Calculated results with some random noise added

monoclinic HfO2, Zr replacing a Hf atom paired with the Hf vacancy by approximate HSE06 (remark: the host may rearrange around Zr_Hf–v_Hf(0); the host may rearrange around v_Hf(0)) -> charge-neutral pair binding energy -0.05 eV